A fitted model's guesses for materials that may not exist (not first-principles results):

crystal	symmetry	method	remark	result
largely disordered LaCu/a-HfO2 stack	-	ML-r2SCAN meta-GGA	a learned potential made the glass; this method failed a lab check	effective work function 3.37 eV
interface of PbGeO3 with KNbO3, pseudomorphic on Sr0.5Pb0.5Ti0.75Ge0.25O3(001)	-	an ML model of a dielectric-dependent hybrid + SOC	this method failed a lab check	electron barrier from the first layer into the second 1.25 eV
Tl2CuI3	Pnnm	ML-HSE06 hybrid DFT	-	estimated band gap 2.62 eV
Li3ZnScSe4	P-43m	ML-HSE06 hybrid DFT	-	estimated band gap 3.63 eV